compound & method & specific interfacial energy [J/m^2] \\
\hline
TaRu/ZnSe(001) Schottky contact & ML-r2SCAN & 0.79 \\